ML estimates:

| formula | symmetry | system | functional | remark | result |
|---|---|---|---|---|---|
| Fd-3m Ge(100) covered by Pnma MoO3(100) | - | - | ML-r²SCAN+rVV10 with HSE06 band edges | - | barrier height for holes going from MoO3 to Ge -2.92 eV |
| non-crystalline SiO2/HfO2-doped ZrO2 (13 mol% SiO2 and 3 mol% HfO2) | - | - | ML-r²SCAN+rVV10 | a learned potential made the glass | Young's modulus (Y) 131 GPa |
| Sr0.5Pb0.5Zr0.25Ti0.75O3/SrSnO3 on SrTiO3(001) | - | - | an ML model of a dielectric-dependent hybrid+SOC | this method failed a lab check | barrier height for holes going from Sr0.5Pb0.5Zr0.25Ti0.75O3 to SrSnO3 1.80 eV |
| Pb4ZrSi3O12 | P-1 | Pb migration by the vacancy mechanism, charge: 2, path: the easiest | ML-HSE06 on a learned potential's paths | - | migration energy 1.65 eV |
| NiAl32Sb32 | P-43m | at 300 K | ML-r²SCAN+rVV10 | - | isotopically pure κph 26.6 W/mK |
| MgZn3AgBS6 | P63mc | - | ML-TASK | - | estimated band-gap energy 3.33 eV |
| Pt2Si–c-BN(001) interface | - | - | ML-r²SCAN with HSE06 band edges | this method failed a lab check | barrier height ΦBn 3.29 eV |
| VFeCuGe | Cmcm | - | ML-HSE06 hybrid DFT | - | estimated band-gap energy 0.00 eV |
| interface between AgMg(110) and Mg-ended cubic perovskite-structured KMgF3(001) | - | - | ML-r²SCAN+rVV10 | this method failed a lab check | separation work 0.55 J m⁻² |
| BiMgSiF9 | R3c | (11-20) face, from the bulk band edges | ML-HSE06 hybrid DFT | - | VBM depth below vacuum 10.51 eV |
| film of Zr3Mg on HfO2 | - | - | ML-r2SCAN meta-GGA | a learned potential made the glass | unrelaxed W_sep 2.73 J m⁻² |
| AgCuHgSiSe4 | I-4 | magnesium-on-copper substitution | ML-HSE06 hybrid DFT | further charges may be stable | (1+/0) defect level above the top of the valence band 0.80 eV |
| HfS2 | R-3m | F on S's site | ML-r²SCAN+rVV10 with HSE06 band edges | further charges may be stable | (1+/0) defect level above the top of the valence band 1.78 eV |
| TaPtGa | F-43m | - | ML-r2SCAN meta-GGA | - | ε_inf 18.9 |
| La4Sn2Si | C2/m | - | ML-r2SCAN meta-GGA | - | formation energy per atom -0.78 eV/atom |
| monolayer h-BN on Tl(10-10) | - | - | ML-r²SCAN+rVV10 | - | unrelaxed work of adhesion 0.26 J m⁻² |